Estimated by a model fitted to DFT

ML-HSE06 gives Nb migration by the vacancy mechanism in SiC in P63mc (4H, on C's site, paired with a vacancy of C, charge -1) a migration barrier of 4.76 eV.
ML-HSE06 predicts that Hf on Y's site next to interstitial vanadium (V, which isn't a vacancy) in cubic Y2O3 in Ia-3 (remark: shallow levels aren't counted) has an ε(+1/0) − Ev of 4.81 eV.
ML-HSE06 gives Ba on Zr's site next to Mn on Zr's site in monoclinic ZrO2 in P21/c a binding energy Eb (energy released on pairing) for (Ba(Zr)-Mn(Zr))⁻² formed from Ba(Zr)⁻² + Mn(Zr)⁰ of 0.58 eV.
ML-HSE06 predicts that a defect pair of a P-on-Hf substitution and a P-on-O substitution in ZrHfO₄ in Pc (atomically ordered alloy) has a binding energy Eb (energy released on pairing) for (P(Hf)-P(O))⁻² formed from P(Hf)⁻¹ + P(O)⁻¹ of 1.1 eV.
estimated HSE06 gives Sc on Al's site next to interstitial Mn in rhombohedral LaAlO3 in R-3c (remark: shallow levels aren't counted) an ε(+1/0) − Ev of 3.6 eV.
ML-predicted HSE06 gives a defect pair of a Cl-on-N substitution and interstitial Fe in sinoite (Si₂N₂O) a binding energy Eb (energy released on pairing) for (Cl(N)-Feᵢ)⁺² formed from Cl(N)⁺² + Feᵢ⁰ of 0.35 eV.
ML-r²SCAN predicts that diffusion of interstitial Cu in diamond-cubic Si in Fd-3m (2+ charge state) has a migration barrier of 0.27 eV.
ML-estimated HSE06 predicts that a defect pair of a Ba-on-Hf substitution and an O interstitial in polar orthorhombic HfO₂ in Pca2₁ has a binding energy Eb (energy released on pairing) for neutral pair from neutral constituents of 1.45 eV.
ML-estimated HSE06 gives a defect pair of an Ag-on-Cd substitution and a Mo-on-Cd substitution in cubic CdTe a binding energy Eb (energy released on pairing) for (Ag(Cd)-Mo(Cd))⁻¹ formed from Ag(Cd)⁻¹ + Mo(Cd)⁰ of 0.03 eV.
ML-HSE06 gives Lu on Al's site next to interstitial Cr in α-Al2O3 in R-3c (remark: shallow levels aren't counted) an ε(+1/0) − Ev of 5.16 eV.
ML-predicted HSE06 gives Li on Sn's site next to Sc on Sn's site in rutile SnO2 in P42/mnm (remark: shallow levels aren't counted) an Ec − ε(+1/0) of 2.28 eV.
ML-estimated HSE06 gives a defect pair of a Zr-on-Ge substitution and interstitial Na in zincblende SiGe in F-43m (atomically ordered alloy) a binding energy Eb (energy released on pairing) for Fermi energy at the valence band edge of 0.21 eV.